Estimates, from a fitted model

# ML-estimated highest optical phonon frequency [cm-1]; ML-estimated shear modulus [GPa]; ML-estimated average volume per atom [Å³]
Cl9K2NbPd = 384 6.9 27
Au2Br7K = 258 5.1 32
H2O3Sn2 = 2107 14.2 14.5
C6La = 1626 101 10.9
Cl6H4ISb (C2/c) = 1768 4.18 24
LaMgNiO4 (I4/mmm) = 674 71 11.4
Al3CrO6 = 805 139 9.1
F7Mg2NRb2Se = 925 20.6 16.0
Si(Ga3O5)4 = 943 73 10.8
Hf6Al5.32B1.68 = 615 93 17.3
Cl12Hg3I2Sr4 = 279 10.6 29
BaO8Tc2Tl2 = 890 12.7 17.8
Sc0.6Al0.4CoO3 = 741 109 9.3
H5V = 2162 18.8 7.5
Bi2Cd2O16Sr5Te2 = 701 47.1 14.6
Ge3Se7SiZr = 439 15.5 25
BaCl4Nb = 339 11.7 27
Ba2O6Pd3Sr = 623 23.7 16.2
ZrSi0.5P0.56As0.14Te0.8 = 423 38.9 22
K2NaTl0.99Cr0.01F6 = 497 19.2 16.1
BiTe2 = 142 16.8 34
CsTaSi3O9 = 1166 48.3 15.1
YbP0.95N0.05 = 322 41.3 21
EuInO3 = 607 66 13.5